Machine-learning estimates, not calculations

| formula | functional | interface separation energy [J/m²] |
|---|---|---|
| chromium(100) on top of dinickel germanide (001) | ML-predicted r²SCAN+rVV10 | 4.07 |